Surrogate-model predictions

{"formula": "Pm-3m Ti3AlN(110) on P63/mmc SrAgP(10-10)", "xc": "ML-predicted r²SCAN+rVV10", "remark": "this method failed a lab check: work of separation", "interface separation energy [J/m2]": 2.2}
{"formula": "Fm-3m Cs2TeCl6(110) on Pnma Sr3GeO(100)", "xc": "ML-predicted r²SCAN+rVV10", "interface separation energy [J/m2]": 1.4}
{"formula": "Rh(100) (Fm-3m) grown on MoSi2(101) (I4/mmm)", "xc": "ML-predicted r²SCAN+rVV10", "interface separation energy [J/m2]": 5.1}
{"formula": "HfSiS(001) (P4/nmm) grown on Ta2Se(001) (P4/nmm)", "xc": "ML-predicted r²SCAN+rVV10", "interface separation energy [J/m2]": 0.6}
{"formula": "As2O5(100) (P212121) grown on CoO(100) (Fm-3m)", "xc": "ML-predicted r²SCAN+rVV10", "interface separation energy [J/m2]": 1.3}
{"formula": "Sc-terminated ScB2(11−21) (aluminium diboride structure) with an Os(0001) overlayer", "xc": "ML-predicted r²SCAN+rVV10", "remark": "this method has passed no lab check, and failed one on pairs that react", "work of interfacial separation per unit area [J/m2]": 3.1}
{"formula": "Li(100) (Im-3m) grown on YbIn(110) (Pm-3m)", "xc": "ML-predicted r²SCAN+rVV10", "interface separation energy [J/m2]": 1.4}
{"formula": "Cmce Ga(111) on Pbcn W2C(101)", "xc": "ML-predicted r²SCAN+rVV10", "interface separation energy [J/m2]": 3.5}
{"formula": "NiSb(10-10) (P63/mmc) grown on ZrB12(100) (Fm-3m)", "xc": "ML-predicted r²SCAN+rVV10", "interface separation energy [J/m2]": 1.6}
{"formula": "IrO2(110) (P42/mnm) grown on TiB(210) (Pnma)", "xc": "ML-predicted r²SCAN+rVV10", "interface separation energy [J/m2]": 4.7}
{"formula": "TaN(10-10) (P-6m2) grown on CaZn2P2(0001) (P-3m1)", "xc": "ML-predicted r²SCAN+rVV10", "remark": "this method failed a lab check: work of separation", "interface separation energy [J/m2]": 0.7}
{"formula": "HfGeO4(001) (I41/a) grown on BaSiF6(10-10) (R-3m)", "xc": "ML-predicted r²SCAN+rVV10", "interface separation energy [J/m2]": 0.5}
{"formula": "LaCd(100) (Pm-3m) grown on CuMnAs(100) (P4/nmm)", "xc": "ML-predicted r²SCAN+rVV10", "interface separation energy [J/m2]": 2.3}
{"formula": "MoTe2(0001) (P63/mmc) grown on PtF4(010) (Fdd2)", "xc": "ML-predicted r²SCAN+rVV10", "interface separation energy [J/m2]": 0.6}
{"formula": "YIr2(111) (Fd-3m) grown on PtSi(100) (Pnma)", "xc": "ML-predicted r²SCAN+rVV10", "interface separation energy [J/m2]": 3.7}
{"formula": "CuAlO2(10-10) (P63/mmc) grown on CaZrO3(010) (Pnma)", "xc": "ML-predicted r²SCAN+rVV10", "interface separation energy [J/m2]": 1.1}
{"formula": "CaS(100) (Fm-3m) grown on Ca4Sb2O(001) (I4/mmm)", "xc": "ML-predicted r²SCAN+rVV10", "interface separation energy [J/m2]": 0.4}
{"formula": "P4/mmm PdHg(110) on Pnma Sn2S3(001)", "xc": "ML-predicted r²SCAN+rVV10", "remark": "this method failed a lab check: work of separation", "interface separation energy [J/m2]": 0.8}
{"formula": "Hf3Ge2(100) (P4/mbm) grown on CrO2(100) (P42/mnm)", "xc": "ML-predicted r²SCAN+rVV10", "interface separation energy [J/m2]": 3.8}
{"formula": "SnO(001) (litharge structure) with a Ca(111) overlayer", "xc": "ML-predicted r²SCAN+rVV10", "remark": "this method failed a lab check: a work of adhesion's change between two substrates", "work of interfacial separation per unit area [J/m2]": 0.6}
{"formula": "Hf2N2S(01-11) (P-3m1) grown on MgI2(0001) (P-3m1)", "xc": "ML-predicted r²SCAN+rVV10", "interface separation energy [J/m2]": 0.2}
{"formula": "Fm-3m Co2FeSi(110) on Pm-3n V3Sb(110)", "xc": "ML-predicted r²SCAN+rVV10", "interface separation energy [J/m2]": 5.5}
{"formula": "Cu2CdSnTe4(001) (I-42m) grown on GeO2(100) (P42/mnm)", "xc": "ML-predicted r²SCAN+rVV10", "interface separation energy [J/m2]": 0.4}
{"formula": "BaPd(010) (Cmcm) grown on Ni2B(110) (I4/mcm)", "xc": "ML-predicted r²SCAN+rVV10", "interface separation energy [J/m2]": 1.7}